Estimated by a model fitted to DFT

monoclinic HfO2, silver at a hafnium site next to a hafnium vacancy / estimated HSE06 / fixed-charge binding energy for Ag_Hf(-3) + v_Hf(-1) → Ag_Hf–v_Hf(-4): 0.52 eV
Al2O3 (space group R-3c), interstitially diffusing Bi carrying total charge +1, corundum / surrogate r2SCAN / energy barrier for diffusion (excluding formation): 1.8 eV
4H-SiC, Cl_C-Cu_i pair / estimated HSE06 / neutral binding energy: 1.69 eV
monoclinic ZrO2 (space group P21/c), substitutional Cl on the O site next to I on the O sublattice / estimated HSE06 (remark: shallow levels aren't counted) / +6/+4 level below the conduction band minimum: 4.96 eV